Rough figures, taken from calculations and perturbed at random

Q: What does approximate HSE06 give for a nearest-neighbor pair of tungsten substituting for hafnium and strontium replacing a hafnium atom in Hf0.5Zr0.5O2 in hafnia's polar orthorhombic form, with Hf and Zr in alternate (001) planes (remark: the host may rearrange around Sr_Hf–W_Hf(+3); the host may rearrange around Sr_Hf(+1))?
A: The binding energy of the pair in charge state +3 is 0.28 eV.

Task: estimate the approximate HSE06 result for the C_O-Lu_Hf pair in monoclinic HfO2.
Answer: fixed-charge binding energy for C_O(+1) + Lu_Hf(-1) → C_O–Lu_Hf(0) 0.51 eV

Task: estimate the approximate HSE06 result for P on Si's site next to S on C's site in 4H-SiC.
Answer: binding energy (positive if they attract) (P_Si(+1) + S_C(0) → P_Si–S_C(+1)) 1.1 eV

Q: What does approximate HSE06 give for C on Ga's site next to interstitial N in wurtzite GaN?
A: The binding energy of the complex formed via C_Ga(+1) + N_i(-1) → C_Ga–N_i(0) is 4.01 eV.

Task: estimate the approximate HSE06 result for one Sn atom in place of a host In atom with interstitial O as its nearest neighbour in InGaZnO4 (P2/m) (an ordered alloy).
Answer: complex binding energy for total charge +2 -0.38 eV

Task: estimate the approximate HSE06 result for a nearest-neighbor pair of a missing O atom and N at an O site in monoclinic ZrO2 (P21/c).
Answer: complex binding energy, N_O(-1) + v_O(+2) → N_O–v_O(+1) 0.83 eV

Q: What does approximate HSE06 give for the Be_Al-Ga_Al complex in wurtzite AlN (P63mc)?
A: The complex binding energy for total charge -1 is 0.2 eV.

Q: What does approximate HSE06 give for As on Si's site next to N on O's site in α-quartz SiO2?
A: The complex binding energy for total charge +1 is 0.59 eV.

Task: estimate the approximate HSE06 result for Li on the Ga sublattice paired with the Cl_O substitutional defect at nearest-neighbour distance in beta-Ga2O3 (C2/m).
Answer: pair binding energy (Cl_O(+1) + Li_Ga(-2) → Cl_O–Li_Ga(-1)) 1.59 eV